Estimates, from a fitted model

For each compound: ML-estimated formation enthalpy [eV/atom]; ML-estimated highest phonon frequency [cm⁻¹]; ML-estimated Debye temperature [K]
Ge₀.₉Ti₀.₁O₂ -2.0, 960, 519
Sr₃Ti₃SiO₁₁ -3.4, 940, 510
Y₂Ni -0.31, 180, 229
InAg₂ -0.05, 150, 200
Na₃Pd₀.₉₀₉₉Cu₀.₀₇₉₁O -0.9, 400, 300
Ta₀.₈V₀.₂Se₂ -0.9, 290, 201
ReLi₄PO₄ -2.2, 990, 455
Nb₂TeCu -0.25, 250, 249
GeBi 0.00, 170, 165
Pr3BiO6 -3.0, 580, 315
YBiOF₄ -3.3, 590, 317
SrLiN -0.60, 610, 372
Al₃Ge -0.06, 300, 381
Na3ZnSbO5 -1.9, 640, 469
Rb₁.₉Cs₀.₁TiBr₆ -1.7, 270, 133
Cl₆HoKRb₂ -2.4, 280, 179